Rough figures, taken from calculations and perturbed at random.

Estimated E(-/2-) - E_VBM for the (Cl(O) + O(i)) complex in monoclinic ZrO2 (P21/c) (approximate PBE0): about 5.59 eV.
Modelling the (Li(Al) + V(N)) complex in w-AlN with approximate PBE0, one finds that the E(+/0) - E_VBM is about 1.69 eV.
Note that the approximate r²SCAN E(+/0) - E_VBM for the (La(Hf) + Y(Hf)) complex in Hf1 O2 (Pca21) (remark: the host may rearrange around La_Hf–Y_Hf(+1)) is about 0.39 eV.
Within approximate HSE06, the E(5+/3+) - E_VBM for the (N(O) + Nb(Zr)) complex in monoclinic ZrO2 (P21/c) (remark: N_O–Nb_Zr(+5) may not be converged) comes to about 1.8 eV.
If approximate r²SCAN is used for Al on Hf's site next to Ti on Hf's site in HfZrO4 (Pc, an ordered alloy) (remark: Al_Hf–Ti_Hf can rearrange into a lower defect), the resulting acceptor ionization energy (0/-) is 0.4 eV.
When the (Hf(Y) + H(i)) complex in C-type Y2O3 (remark: at or just beyond a band edge in HSE06) is treated with approximate HSE06, the E(-/2-) - E_VBM is about 6.13 eV.
In the case of the (C(Si) + Hf(Si)) complex in β-Si3N4, the E(-/2-) - E_VBM from approximate r²SCAN is 3.13 eV.
Question: For the (F(O) + Ti(Hf)) complex in ordered Hf0.5Zr0.5O2 (Pc, chemically ordered alloy), what is the E(2+/+) - E_VBM in approximate r²SCAN? Answer: 0.3 eV.
Approximate r²SCAN E(4+/3+) - E_VBM for the (N(O) + N(O)) complex in bixbyite Sc2O3 (remark: the host may rearrange around N_O–N_O(+4)): 0.0 eV.
